{"formula": "Zn2Ag3Pm", "sg": "P6_3/mmc, #194", "xc": "ML-DFT (r2SCAN)", "reflectance (633 nm) [%]": 72}
{"formula": "tantalum monoboride (TaB)", "sg": "I4_1/amd, #141", "xc": "ML-DFT (r2SCAN)", "reflectance (633 nm) [%]": 54}
{"formula": "La2Y4Mg3SnB6", "sg": "P2/m", "xc": "ML-DFT (r2SCAN)", "reflectance (633 nm) [%]": 52}
{"formula": "Ga4Pt5Sr2", "sg": "Fmmm, #69", "xc": "ML-DFT (r2SCAN)", "reflectance (633 nm) [%]": 61}
{"formula": "HfBiSrO4", "sg": "I4mm, #107", "xc": "ML-DFT (r2SCAN)", "reflectance (633 nm) [%]": 23}
{"formula": "IrLa4Se2S", "sg": "P2/m, #10", "xc": "ML-r²SCAN+rVV10", "reflectance (633 nm) [%]": 21}
{"formula": "SiRu2B2", "sg": "P4/mbm, #127", "xc": "ML-DFT (r2SCAN)", "reflectance (633 nm) [%]": 48}
{"formula": "MgY2InO", "sg": "P4/mmm", "xc": "ML-DFT (r2SCAN)", "reflectance (633 nm) [%]": 54}